Estimates for ideal, clean interfaces

Compound	Theory	Remark	Work of separation [J/m²]
Ni(111)/Re-terminated ReB$_2$(0001)	surrogate r2SCAN+rVV10	this method has passed no lab check, and failed one on pairs that react	5.2